Machine-learning estimates, not calculations

According to estimated hybrid DFT (HSE06), S on C's site next to interstitial Be in 4H-SiC (P63mc) has a binding energy (positive if they attract) (S_C(0) + Be_i(0) → S_C–Be_i(0)) of 0.77 eV.
According to ML-hybrid DFT (HSE06), the silicon-carbon pair (Si_Hf–C_i) in baddeleyite-type hafnium dioxide has a binding energy (positive if they attract) (Si_Hf(0) + C_i(+2) → Si_Hf–C_i(+2)) of 2.89 eV.
At the ML-hybrid DFT (HSE06) level, the gallium-yttrium pair (Ga_O–Y_Si) in α-quartz silicon dioxide (P3221, No. 154) shows a binding energy (positive if they attract) (Ga_O(+1) + Y_Si(0) → Ga_O–Y_Si(+1)) of 4.47 eV.
According to ML-estimated hybrid DFT (HSE06), the complex formed by interstitial hydrogen and interstitial vanadium in bixbyite indium sesquioxide (Ia-3, No. 206) has a binding energy (positive if they attract) (H_i(+1) + vanadium_i(+1) + 2 e⁻ → H_i–vanadium_i(0)) of 0.01 eV.